Approximate values from a learned model (not calculations).

## Hf (0001) on AlN (10−10)
ML-r²SCAN+rVV10 results
remark: this method failed a lab check
interfacial work of separation: 3.1 J/m2